Surrogate-model predictions

According to ML-predicted r2SCAN+rVV10, cubic TbHg(110)/tetragonal K$_{2}$HgO$_{2}$(001) (remark: this method failed a lab check: work of separation) has an interface separation energy of 1.6 J/m2.
According to ML-predicted r2SCAN+rVV10, tetragonal MgF$_{2}$(100)/rhombohedral CuRhO$_{2}$(01$\bar{1}$2) has an interface separation energy of 0.9 J/m2.
According to ML-predicted r2SCAN+rVV10, cubic LaS(100)/rhombohedral NiCl$_{2}$(0001) (remark: this method failed a lab check: work of separation) has an interface separation energy of 0.5 J/m2.
According to ML-predicted r2SCAN+rVV10, Cmc21 Si2N2O(010) on Pnma MgB4(100) has an interface separation energy of 1.6 J/m2.
At the ML-predicted r2SCAN+rVV10 level, cubic PdCu$_{3}$(100)/monoclinic Ni$_{3}$Sn$_{4}$(100) shows an interface separation energy of 2.9 J/m2.
According to ML-predicted r2SCAN+rVV10, trigonal Sb$_{2}$Te(0001)/orthorhombic Y$_{3}$TaO$_{7}$(110) (remark: this method failed a lab check: work of separation) has an interface separation energy of 0.4 J/m2.
At the ML-predicted r2SCAN+rVV10 level, rhombohedral Y$_{2}$C(10$\bar{1}$4)/orthorhombic SrRuO$_{3}$(010) shows an interface separation energy of 4 J/m2.
According to ML-predicted r2SCAN+rVV10, I4/mcm CuAl2(110) on I4/m Ba2CaWO6(001) (remark: this method failed a lab check: work of separation) has an interface separation energy of 1.6 J/m2.
At the ML-predicted r2SCAN+rVV10 level, tetragonal Zr$_{2}$Ni(110)/cubic YZn(111) shows an interface separation energy of 3.7 J/m2.
At the ML-predicted r2SCAN+rVV10 level, trigonal SiTe$_{2}$(10$\bar{1}$0)/cubic SrTiO$_{3}$(110) (remark: this method failed a lab check: work of separation) shows an interface separation energy of 0.3 J/m2.
According to ML-predicted r2SCAN+rVV10, tetragonal RuO$_{2}$(100)/rhombohedral SnSb$_{2}$Te$_{4}$(0001) (remark: this method failed a lab check: work of separation) has an interface separation energy of 0.3 J/m2.
According to ML-predicted r2SCAN+rVV10, tetragonal ZrAl$_{3}$(001)/orthorhombic TaB(010) has an interface separation energy of 4.1 J/m2.
According to ML-predicted r2SCAN+rVV10, cubic YNi$_{2}$(100)/orthorhombic V$_{2}$C(110) has an interface separation energy of 3.8 J/m2.
According to ML-predicted r2SCAN+rVV10, Mg(0001)/corundum-type In$_{2}$O$_{3}$(11$\bar{2}$0) (remark: this method failed a lab check: a work of adhesion's change between two substrates) has a work of interfacial separation per unit area of 2.1 J/m2.
According to ML-predicted r2SCAN+rVV10, Pmmn Cu3Al(001) on P41212 SiO2(100) (remark: this method failed a lab check: work of separation) has an interface separation energy of 2.2 J/m2.
According to ML-predicted r2SCAN+rVV10, cubic PtP$_{2}$(110)/orthorhombic LaScO$_{3}$(001) has an interface separation energy of 1.5 J/m2.